Crystal  Functional  Remark  Electron barrier from the first layer into the second [eV]
β-Al0.25In0.5Ga1.25O3/β-Al0.25Ga1.75O3 on β-In0.5Ga1.5O3(−201)  an ML model of a dielectric-dependent hybrid + SOC  this method failed a lab check  0.0
β-Al0.25Ga1.75O3/β-Ga2O3 on β-Al1.25Ga0.75O3(001)  an ML model of a dielectric-dependent hybrid + SOC  this method failed a lab check  -0.2
LaAlO$_{3}$/BaTiO$_{3}$ heterojunction, strained to LaGaO$_{3}$ (001)  an ML model of a dielectric-dependent hybrid + SOC  this method failed a lab check  -2.0
NaTaO$_{3}$/Ba$_{0.5}$Pb$_{0.5}$Zr$_{0.75}$Ge$_{0.25}$O$_{3}$ heterojunction, strained to K$_{0.5}$Ag$_{0.5}$NbO$_{3}$ (001)  an ML model of a dielectric-dependent hybrid + SOC  this method failed a lab check  0.9
Ba$_{0.5}$Sr$_{0.5}$Hf$_{0.5}$Sn$_{0.5}$O$_{3}$/LaAl$_{0.5}$Y$_{0.5}$O$_{3}$ heterojunction, strained to Sr$_{0.5}$Pb$_{0.5}$ZrO$_{3}$ (001)  an ML model of a dielectric-dependent hybrid + SOC  this method failed a lab check  0.5
CaSnO3/Ba0.5Ca0.5Sn0.75Ti0.25O3 on La0.5Y0.5Sc0.5Lu0.5O3(001)  an ML model of a dielectric-dependent hybrid + SOC  this method failed a lab check  0.5
BaSnO$_{3}$/Sr$_{0.5}$Pb$_{0.5}$Sn$_{0.5}$Ti$_{0.5}$O$_{3}$ heterojunction, strained to CaZr$_{0.5}$Ge$_{0.5}$O$_{3}$ (001)  an ML model of a dielectric-dependent hybrid + SOC  this method failed a lab check  1.5
β-AlIn0.5Ga0.5O3/β-Al0.5In0.25Ga1.25O3 on β-Ga2O3(001)  an ML model of a dielectric-dependent hybrid + SOC  this method failed a lab check  0.1
Ba$_{0.5}$Sr$_{0.5}$TiO$_{3}$/CaHf$_{0.25}$Sn$_{0.75}$O$_{3}$ heterojunction, strained to KNbO$_{3}$ (001)  an ML model of a dielectric-dependent hybrid + SOC  this method failed a lab check  1.3
β-Al$_{1.25}$In$_{0.25}$Ga$_{0.5}$O$_{3}$/β-Al$_{1.25}$In$_{0.5}$Ga$_{0.25}$O$_{3}$ heterojunction, strained to β-Al$_{0.25}$Ga$_{1.75}$O$_{3}$ (010)  an ML model of a dielectric-dependent hybrid + SOC  this method failed a lab check  -0.4
CaHfO3/SrZr0.25Sn0.75O3 on KNbO3(001)  an ML model of a dielectric-dependent hybrid + SOC  this method failed a lab check  -1.4
NaTa0.25Sb0.75O3/Ba0.5Sr0.5ZrO3 on Ba0.5Sr0.5Zr0.75Sn0.25O3(001)  an ML model of a dielectric-dependent hybrid + SOC  this method failed a lab check  2.3
SrZr$_{0.25}$Hf$_{0.75}$O$_{3}$/BiScO$_{3}$ heterojunction, strained to PrScO$_{3}$ (001)  an ML model of a dielectric-dependent hybrid + SOC  this method failed a lab check  -1.5
K$_{0.5}$Ag$_{0.5}$TaO$_{3}$/Ba$_{0.5}$Ca$_{0.5}$Sn$_{0.75}$Ti$_{0.25}$O$_{3}$ heterojunction, strained to KNbO$_{3}$ (001)  an ML model of a dielectric-dependent hybrid + SOC  this method failed a lab check  0.9
La0.5Bi0.5Al0.75Sc0.25O3/LaAl0.5Y0.5O3 on BaTiO3(001)  an ML model of a dielectric-dependent hybrid + SOC  this method failed a lab check  2.2
β-AlGaO$_{3}$/β-Al$_{1.5}$In$_{0.5}$O$_{3}$ heterojunction, strained to β-Ga$_{2}$O$_{3}$ (010)  an ML model of a dielectric-dependent hybrid + SOC  this method failed a lab check  -0.3